Surrogate-model predictions for possibly hypothetical materials:

Compound, Symmetry, System, Functional, Formation energy [eV]
Ir4Pt5, I4/mmm, "neutral V_Ir defect, μ_Ir at the Ir-rich limit", ML-r2SCAN meta-GGA, 0.63
Y3IrPt2Zn3, P-31m, "neutral Y vacancy, Y-rich", ML-r2SCAN meta-GGA, 3.47
Li4Ti3S8, P4132, "neutral S vacancy, S-rich", ML-r2SCAN meta-GGA, 2.45
AgCu7In8S16, I-4, "neutral V_S defect, μ_S at the S-rich limit", ML-r2SCAN+D4, 2.18
Sc2CoGa, Fm-3m, "neutral V_Ga defect, μ_Ga at the Ga-rich limit", ML-r2SCAN meta-GGA, 2.42
La5Al12, I-4m2, "neutral V_Al defect, μ_Al at the Al-rich limit", ML-r2SCAN meta-GGA, 0.97
CuZn19SiGe19N40, P1, "neutral V_Cu defect, μ_Cu at the Cu-rich limit", ML-r2SCAN meta-GGA, 2.75
Cu2AuAl, Pmmn, "neutral V_Au defect, μ_Au at the Au-rich limit", ML-r2SCAN meta-GGA, 1.28
NaTiO(PO4), Pnma, "neutral V_O defect, μ_O at the O-rich limit", ML-r2SCAN meta-GGA, 5.07
BeZnSeS, Cmm2, "neutral V_Se defect, μ_Se at the Se-rich limit", ML-r2SCAN meta-GGA, 4.00
Sr3In2O6, I4/mmm, "neutral V_O defect, μ_O at the O-rich limit", ML-r2SCAN meta-GGA, 3.75
Nb5B6, Cmmm, "neutral V_Nb defect, μ_Nb at the Nb-rich limit", ML-r2SCAN meta-GGA, 3.45
lanthanum hafnate, Cmc21, "neutral V_O defect, μ_O at the O-rich limit", ML-r2SCAN meta-GGA, 6.67
Sr3Mn2O6, I4/mmm, "neutral V_Sr defect, μ_Sr at the Sr-rich limit", ML-r2SCAN meta-GGA, 6.84
KAg2SbSe4, I-42m, "neutral V_Sb defect, μ_Sb at the Sb-rich limit", ML-r2SCAN meta-GGA, 2.40
Na2Ta3N4, P-3m1, "neutral V_N defect, μ_N at the N-rich limit", ML-r2SCAN meta-GGA, 3.08
UHfN2, R-3m, "neutral V_N defect, μ_N at the N-rich limit", ML-r2SCAN meta-GGA, 4.37
CaTiN2, Pmc21, "neutral V_N defect, μ_N at the N-rich limit", ML-r2SCAN meta-GGA, 3.23
Rh2RuSi, P4/mmm, "neutral V_Rh defect, μ_Rh at the Rh-rich limit", ML-r2SCAN meta-GGA, 1.70
Y17GaSi3Sb3Pd10, R-3, "neutral V_Pd defect, μ_Pd at the Pd-rich limit", ML-r2SCAN meta-GGA, 1.54
Ni2CrGe, Fm-3m, "neutral V_Ni defect, μ_Ni at the Ni-rich limit", ML-r2SCAN meta-GGA, 0.08
Rb3RuO3, Cmcm, "neutral V_Ru defect, μ_Ru at the Ru-rich limit", ML-r2SCAN meta-GGA, 1.82
Ba3RhSn3, C2/m, "neutral V_Ba defect, μ_Ba at the Ba-rich limit", ML-r2SCAN meta-GGA, 2.36
BaLaAlTiO6, P4/nmm, "neutral O vacancy, O-rich", ML-r2SCAN meta-GGA, 6.08
Ag6SnWS8, F-43m, "neutral Ag vacancy, Ag-rich", ML-r2SCAN meta-GGA, 0.77
Sr2LaAg2, P4/mbm, "neutral V_La defect, μ_La at the La-rich limit", ML-r2SCAN meta-GGA, 1.09
olivine-type Er2ZnS4, -, "neutral V_S defect, μ_S at the S-rich limit", ML-r2SCAN+rVV10, 4.33
RaSiP2, C2/c, "neutral V_Ra defect, μ_Ra at the Ra-rich limit", ML-r2SCAN meta-GGA, 4.94
Pd3Cu4, I4/mmm, "neutral V_Cu defect, μ_Cu at the Cu-rich limit", ML-r2SCAN meta-GGA, 1.20
Gd3AgO6, Pmm2, "neutral Ag vacancy, Ag-rich", ML-r2SCAN meta-GGA, 3.47
SmOsGe, Pnma, "neutral Ge vacancy, Ge-rich", ML-r2SCAN meta-GGA, 3.28
CaCo2(PO4)2, P-1, "neutral V_O defect, μ_O at the O-rich limit", ML-r2SCAN+U, 4.62